Note: every value here is a machine-learned estimate of the named method's result; none was calculated or measured. Some random noise has been added.

With the ML-estimated DFT-HSE06 functional, the E_b (energy cost of separating the pair) for neutral pair from neutral constituents for substitutional bromine neighboring substitutional strontium in diamond-cubic germanium (No. 227) works out to 3.5 eV.
The predicted minimum segregation energy (interface minus semiconductor interior, at the most favourable site) for substitutional selenium on the Si site where Sr meets Si(111) (remark: an idealized interface), using ML-estimated DFT-r2SCAN, is -2.77 eV.
Modelling the Ag(001)/Ta-terminated Ta2AlC(0001) interface after the addition of nitrogen at 3.1 atoms per nm² (remark: not checked against measurements) with ML-estimated DFT-r2SCAN, one finds that the relaxed separation work is about 2.03 J/m^2.
System: a Mg vacancy next to interstitial Cr in rock-salt MgO; functional: ML-estimated DFT-HSE06; complex binding energy (energy cost of separating the pair) for neutral pair from neutral constituents: 10.69 eV.
If ML-estimated DFT-HSE06 is used for Be on Si's site next to vanadium on Si's site in beta-Si3N4 (P63/m), the resulting complex binding energy (neutral defects, > 0 is attractive) is 5.3 eV.
Density functional theory with ML-estimated DFT-HSE06 puts the binding energy (cost of moving the two defects far apart, all species neutral) for phosphorus substituting for Se adjacent to the silver-on-Mo substitution in monolayer MoSe2 at 0.5 eV.
For Nb on Al's site next to Sb on O's site in theta-Al2O3 (C2/m), the ML-estimated DFT-HSE06 binding energy of the complex for neutral defects (isolated defects minus complex) is 3.68 eV.
We consider a nearest-neighbor Re_Ge–Si_Ge pair in Ge, for which the ML-estimated DFT-HSE06 association energy (energy cost of separating the pair) for neutral defects is about 0.6 eV.
The relaxed separation energy per unit area for the Zn(0001)/rutile-structured SiO2(100) interface after the addition of oxygen at an areal density of 10.8 nm^-2 (remark: this method failed a lab check: a work of adhesion's change between two substrates), according to ML-estimated r2SCAN+rVV10, is 0.8 J/m^2.
